A fitted model's guesses for real and hypothetical materials (not simulated directly):

ML-r²SCAN+rVV10 and r²SCAN run on RbCd2GaSe4 (space group I-42m) finished: mean longitudinal polar phonon = 21 meV
ML-r²SCAN run on AsCu7Pd4 (space group P4_132) finished: states at the Fermi level = 0.31 per eV per atom